# Values estimated by a neural network for known or invented materials

| compound | symmetry | system | theory | remark | result |
|---|---|---|---|---|---|
| film of AlF3 (10-14) on SrPd5 (10-10) | - | - | ML-r2SCAN+rVV10 | this method failed a lab check | separation work 1.1 J/m2 |
| A-site-ordered perovskite YCu3Co4O12 | - | calculated at 300 K | ML-r2SCAN+U | - | isotopically pure lattice thermal conductivity 19 W m⁻¹ K⁻¹ |
| amorphous Al56Hf22Zr22 oxynitride with 21% N | - | - | ML-r²SCAN | a learned potential made the glass | εs 15 |
| C | #194 | dilute Zn impurity | ML-r2SCAN+rVV10 | - | E_sol relative to the pure solute element 7.0 eV |